Estimated by a model fitted to DFT

crystal, method, remark, work of separation [J/m²]
film of hexagonal PtSn(10-11) on cubic Si(110), ML-estimated r2SCAN+rVV10, this method failed a lab check: work of separation, 2.61
film of cubic TiN(100) on hexagonal NbN(10-11), ML-estimated r2SCAN+rVV10, -, 2.63
film of cubic PtIn2(111) on cubic AlAs(111)A, ML-estimated r2SCAN+rVV10, this method failed a lab check: work of separation, 1.35
film of hexagonal Hf(0001) on tetragonal Hf2Si(001), ML-estimated r2SCAN+rVV10, -, 3.73
film of cubic SrTl(110) on hexagonal AlB2(10-12), ML-estimated r2SCAN+rVV10, -, 1.74
film of cubic Rh(111) on tetragonal ZrSiO4(110), ML-estimated r2SCAN+rVV10, this method failed a lab check: work of separation, 1.09
film of cubic BaSnO3(100) on tetragonal Rb2HgO2(001), ML-estimated r2SCAN+rVV10, -, 1.67
Fd-3m LiGa(100) on Pnma BiF3(010), ML-estimated r2SCAN+rVV10, this method failed a lab check: work of separation, 0.99
film of cubic Cu(100) on tetragonal TaRu(110), ML-estimated r2SCAN+rVV10, -, 3.9
P4/nmm SrHBr(001) on I-42d AgGaSe2(101), ML-estimated r2SCAN+rVV10, -, 0.2
film of cubic BeSe(111)A on tetragonal SrMoO4(001), ML-estimated r2SCAN+rVV10, -, 0.65
Cmcm ZrSi2(001) on P42/mnm Ti2N(110), ML-estimated r2SCAN+rVV10, -, 3.9